Estimates for ideal, clean interfaces

According to ML-r2SCAN+rVV10, cubic SnTe(100) covered by rock-salt NbN(100) (remark: this method failed a lab check: work of separation) has a separation work of 1.27 J/m².
According to ML-r2SCAN+rVV10, orthorhombic Ag<sub>2</sub>SO<sub>4</sub>(001) covered by cubic C(111) has a separation work of 1.54 J/m².
According to ML-r2SCAN+rVV10, rhombohedral RbLuS<sub>2</sub>(10-14) covered by tetragonal CuAl<sub>2</sub>(101) (remark: this method failed a lab check: work of separation) has a separation work of 0.69 J/m².
At the ML-r2SCAN+rVV10 level, t-ZrO<sub>2</sub>(100) covered by bixbyite Tm<sub>2</sub>O<sub>3</sub>(110) shows a separation work of 2.91 J/m².
According to ML-r2SCAN+rVV10, Bi(0001) on top of β-silicon nitride-type Si<sub>3</sub>N<sub>4</sub>(10−10) (remark: this method failed its lab check) has an ideal work of separation (W<sub>sep</sub>) of 0.65 J/m².
At the ML-r2SCAN+rVV10 level, Ta(110) on top of NiSi<sub>2</sub>(110) (remark: this method has passed no lab check, and failed one on pairs that react) shows an ideal work of separation (W<sub>sep</sub>) of 4.09 J/m².
At the ML-r2SCAN+rVV10 level, trigonal Ag<sub>2</sub>F(10-10) covered by tetragonal BaNb<sub>7</sub>O<sub>9</sub>(001) shows a separation work of 1.68 J/m².
According to ML-r2SCAN+rVV10, NiAl(110) on top of OsB<sub>2</sub>(210) (remark: this method has passed no lab check, and failed one on pairs that react) has an ideal work of separation (W<sub>sep</sub>) of 3.18 J/m².